# Predictions of a model fitted to DFT for real and hypothetical materials

Q: What does ML-DFT-r2SCAN give for Ga4 In1 Sc3 Sr2 (P-4m2)?
A: The ΔE_f is -0.52 eV atom⁻¹.

Q: What does ML-HSE06+SOC give for the AlGaP (12.5% Al)/InGaP (87.5% In) heterojunction, (001) orientation, at the in-plane lattice constant of GaAs (remark: this method failed a lab check)?
A: The conduction band offset E_c(second layer) − E_c(first layer) is -0.14 eV.

Q: What does ML-DD-r2SCANH with spin-orbit coupling give for Al7 Bi12 Ga4 K12 P5 (P21/m)?
A: The predicted energy band gap is 1.00 eV.

Q: What does ML-DFT-r2SCAN give for Ir2 Mg3 Mn1 (I213)?
A: The ΔE_f is -0.36 eV atom⁻¹.

Q: What does ML-r2SCAN+rVV10 with HSE06 band edges give for a Ca(Zr) center in Se2 Zr1 (P-3m1) (remark: further charges may be stable)?
A: The acceptor ionization energy (0/1-) is 0.00 eV.

Q: What does ML-r2SCAN with HSE06 band edges give for a Ni(Cu) center in Ag1 Cu2 P1 Se4 (I-42m) (under the most favorable growth conditions for the defect) (remark: further charges may be stable)?
A: The midgap formation energy is 0.86 eV.

Task: estimate the ML-r2SCAN+rVV10 result for H1 I4 O1 Te1 Tl1 (001) (P21).
Answer: ionization energy 6.18 eV

Task: estimate the ML-DFT-r2SCAN result for Ca1 Ni6 Sb4 (P-6m2).
Answer: electron-phonon resistivity at 300 K 34.1 uOhm cm